Read every value below as a machine-learned estimate of what the stated method would give, not as a calculation or measurement. Some random noise has been added.

Based on ML-predicted r2SCAN, the segregation energy (minimum dopant energy over interface sites minus its energy within the semiconductor) for substitutional N on the Si site at the Si(111) face beneath a layer of YIn (remark: an idealized interface) is estimated at about -2.27 eV.
Evaluating the neutral-state binding energy for N at a site normally held by As paired with C substituting for As at nearest-neighbour distance in GaAs (F-43m) with ML-predicted HSE06 gives -0.13 eV.
Note on Be substituting for Si at the junction of RhGa and Si(001) (remark: an idealized interface): segregation energy (negative when the best interface site is more stable than a site inside the semiconductor) with ML-predicted r2SCAN is -2.1 eV.
The ML-predicted r2SCAN data give the interface segregation energy (referenced to the dopant inside the semiconductor, negative if the best interface site attracts it) for substitutional Si placed at the GdSi2-on-Ge(111) interface (remark: an idealized interface) as 0.2 eV.
The table lists the ML-predicted r2SCAN relaxed work of adhesion for Cu(001) on aluminium diboride-type ScB2(10-11) with C impurities at 8.4e14 cm⁻² trapped beneath the film (remark: not checked against measurements) as about 2.51 J/m2.
Our ML-predicted HSE06 estimate of the pair binding energy (neutral charge states, negative if unbound) for the P-on-Si substitution directly beside Cl substituting for C in SiC (P63mc) is 1.6 eV.
System: Hf substituting for Ti next to the Ag-on-Ti substitution in anatase TiO2 (remark: all defects neutral); functional: ML-predicted HSE06; pair binding energy: -0.2 eV.
For an overlayer of Ag(001) on Si-ended A15-type V3Si(111) with 2.6 atoms/nm² of B at the buried interface (remark: this method has passed no lab check, and failed one on pairs that react), the relaxed work of separation (cost per unit area of detaching the film, with the impurity on the more favourable face) expected from ML-predicted r2SCAN+rVV10 is 2.4 J/m2.
Question: For a defect pair in SiGe, ordered as zinc blende (the real alloy is random) with Ba at a site normally held by Si next to Cd at a site normally held by Si, what is the pair binding strength (energy by which the neutral pair lies below its separate neutral constituents) in ML-predicted HSE06? Answer: 0.54 eV.
If ML-predicted HSE06 is used for Sb on the In sublattice adjacent to interstitial Cr in In0.5Ga0.5As, with In and Ga in alternate (001) planes (the real alloy is mostly random), the resulting binding energy (separated minus paired, all defects neutral) is 0.8 eV.
Estimated bulk-to-interface segregation energy for Se substituting for Si at the interface of LaRh3 (relaxed from COD 1539391) on Si(111) (remark: an idealized interface) (ML-predicted r2SCAN): -1.7 eV.
